According to ML-r2SCAN+rVV10, Hf–Al–Si–Zr–O–N glass (17.4 at.% Hf, 10.6 at.% Al, 9.3 at.% Si, 5.1 at.% Zr, 13.2 at.% O and 44.3 at.% N) (remark: a learned potential made the glass) has a density of 6.71 g/cm³.

At the ML-r2SCAN+rVV10 level, a CuYCaSeS2(021) slab (Cmcm) shows a surface energy of 0.70 J/m2.

At the ML-r2SCAN+rVV10 level, Be (0001) on Ga2O3 (100) (β-gallia type) (remark: this method failed a lab check) shows a work of separation of 0.78 J/m².

According to ML-HSE06 with spin–orbit coupling, the CdS0.375Se0.5625Te0.0625/CdSe0.4375S0.5625 heterojunction, strained to In0.875Al0.125As (001) (remark: this method failed a lab check) has an electron barrier from the first layer into the second of 0.02 eV.

According to ML-DD-RSH-CAM, Sb_Se in beryllium selenide (BeSe2) (Ibam) (remark: further charges may be stable) has a transition level above valence band (0/-1) of 1.53 eV.

At the ML-DFT (r2SCAN) level, Be3Al on amorphous SiO2 (remark: a learned potential made the glass) shows a unrelaxed work of separation of 1.45 J/m².

At the ML-r2SCAN+rVV10 level, Ca2CdZn2Se5 (I-4m2) shows a hole mass of 1.18 m_e.

According to ML-hybrid DFT (HSE06), yavapaiite-type BaSnP2O8 has an electronic permittivity of 2.70.